Predictions of a model fitted to DFT for possibly hypothetical materials (not first-principles results)

When tetragonal Ba2 Nb3 O10 Tl1 (P4/mmm, no. 123) is calculated with ML-r2SCAN meta-GGA, the predicted minimum direct energy gap is 2.25 eV.